Estimates for ideal, clean interfaces

## Pnma palladium monogermanide (101)/P2_1/m Ir4Si5(001) stack
surrogate r²SCAN+rVV10 results
ideal work of separation: 2.6 J/m²

## R-3m KPrTe2(0001) on P4/nmm LaOF(101)
surrogate r²SCAN+rVV10 results
ideal work of separation: 0.3 J/m²

## P4/mmm MnIr(110)/P6/mmm ytterbium disilicide (10-11) stack
surrogate r²SCAN+rVV10 results
ideal work of separation: 3.8 J/m²

## P6/mmm ThNi2(10-11)/P4/nmm CuMnAs(001) stack
surrogate r²SCAN+rVV10 results
ideal work of separation: 3.2 J/m²

## Fm-3m gold(111)/Pm-3m TmAu(110) stack
surrogate r²SCAN+rVV10 results
ideal work of separation: 2.8 J/m²

## Pm-3m FeNi3(110)/C2/m SrBi2O4(100) stack
surrogate r²SCAN+rVV10 results
remark: this method failed a lab check: work of separation
ideal work of separation: 1.3 J/m²

## Pm-3m VRh3(110)/Fm-3m cesium hydride (100) stack
surrogate r²SCAN+rVV10 results
remark: this method failed a lab check: work of separation
ideal work of separation: 1.5 J/m²

## P6_3/mmc manganese arsenide (10-10)/Pmc2_1 AlInN2(100) [wurtzite (11-20)] stack
surrogate r²SCAN+rVV10 results
remark: this method failed a lab check: work of separation
ideal work of separation: 1.4 J/m²

## P4_12_12 Ti5Si4(001)/P2/c magnesium tungstate (010) stack
surrogate r²SCAN+rVV10 results
remark: this method failed a lab check: work of separation
ideal work of separation: 1.7 J/m²

## R-3m PtCoO2(0001)/Fd-3m LaPt2(111) stack
surrogate r²SCAN+rVV10 results
ideal work of separation: 4.8 J/m²

## Fm-3m TiC(100) on P4132 Ta3Al2C(100)
surrogate r²SCAN+rVV10 results
ideal work of separation: 3.5 J/m²

## Pnnm Pd2B(110) on P42/mnm SnO2(100)
surrogate r²SCAN+rVV10 results
remark: this method failed a lab check: work of separation
ideal work of separation: 1 J/m²